Machine-learning estimates, not calculations

Calculations on Lu on Al's site next to Mg on Al's site in alpha-Al2O3 (R-3c) with surrogate DFT-HSE06 yield a binding energy E_b (positive means attraction) for Lu_Al[0] + Mg_Al[1-] ⇌ (Lu_Al–Mg_Al)[1-] of 0.03 eV.

Calculations on Al on Sn's site next to Mg on Sn's site in rutile SnO2 (P42/mnm) with ML-estimated DFT-HSE06 yield a binding energy E_b (positive means attraction) for Al_Sn[0] + Mg_Sn[1+] ⇌ (Al_Sn–Mg_Sn)[1+] of 1.01 eV.

Calculations on Zr on La's site next to interstitial Ni in hexagonal La2O3 (P-3m1) with ML-estimated DFT-HSE06 yield a binding energy E_b (positive means attraction) for Zr_La[1-] + Ni_i[1-] ⇌ (Zr_La–Ni_i)[2-] of 0.64 eV.

With surrogate DFT-HSE06, we obtain for Cd on Ga's site next to P on As's site in zinc-blende GaAs (F-43m) a binding energy E_b (positive means attraction) for Cd_Ga[1-] + P_As[0] ⇌ (Cd_Ga–P_As)[1-] of 0.13 eV.

Calculations on a defect pair of Hf at the Ga position and an interstitial Cr atom in hexagonal gallium(III) nitride with ML-DFT-HSE06 yield a binding energy E_b (positive means attraction) for neutral pair from neutral constituents of 0.43 eV.

With surrogate DFT-HSE06, we obtain for interstitial K next to interstitial K in α-quartz SiO2 (P3221) a binding energy E_b (positive means attraction) for K_i[1+] + K_i[1+] ⇌ (K_i–K_i)[2+] of -0.95 eV.

With ML-predicted DFT-HSE06, we obtain for Y on Ga's site next to Zn on Ga's site in InGaZnO4 (P2/m) (an ordered alloy) a binding energy E_b (positive means attraction) for Y_Ga[1+] + Zn_Ga[0] ⇌ (Y_Ga–Zn_Ga)[1+] of 0.27 eV.

With ML-estimated DFT-HSE06, we obtain for a defect pair of a substitutional O atom and an interstitial Fe atom in diamond (carbon) a binding energy E_b (positive means attraction) for E_F at the CBM of 4.39 eV.

Calculations on Al on Cu's site next to Cd on Cu's site in Cu2O (Pn-3m) with ML-estimated DFT-HSE06 yield a binding energy E_b (positive means attraction) for E_F at the CBM of 0.16 eV.

With ML-DFT-HSE06, we obtain for a defect pair of Sn at the Hf position and Ti at the Hf position in hafnon (hafnium orthosilicate) a binding energy E_b (positive means attraction) for neutral pair from neutral constituents of -0.02 eV.

With ML-estimated DFT-HSE06, we obtain for a defect pair of Ge at the Zr position and W at the Zr position in m-zirconium oxide a binding energy E_b (positive means attraction) for Ge_Zr[2-] + W_Zr[0] ⇌ (Ge_Zr–W_Zr)[2-] of 0.09 eV.

With estimated DFT-HSE06, we obtain for a defect pair of Te at the Si position and a C vacancy in 4H-carborundum a binding energy E_b (positive means attraction) for Te_Si[0] + V_C[2-] ⇌ (Te_Si–V_C)[2-] of 3.96 eV.

Calculations on a defect pair of S at the Se position and Te at the Se position in zinc-blende ZnSe with surrogate DFT-HSE06 yield a binding energy E_b (positive means attraction) for S_Se[0] + Te_Se[0] ⇌ (S_Se–Te_Se)[0] of 0.1 eV.

With ML-estimated DFT-HSE06, we obtain for a defect pair of an interstitial Co atom and an interstitial Mn atom in m-hafnium dioxide a binding energy E_b (positive means attraction) for neutral pair from neutral constituents of 0.55 eV.

Calculations on a defect pair of Y at the Zn position and an interstitial Be atom in wurtzite zinc(II) oxide (#186) with surrogate DFT-HSE06 yield a binding energy E_b (positive means attraction) for Y_Zn[1+] + Be_i[2+] ⇌ (Y_Zn–Be_i)[3+] of -0.98 eV.

Calculations on Bi on Ge's site next to C on Si's site in zinc-blende SiGe (F-43m) (an ordered alloy) with ML-predicted DFT-HSE06 yield a binding energy E_b (positive means attraction) for neutral pair from neutral constituents of 0.43 eV.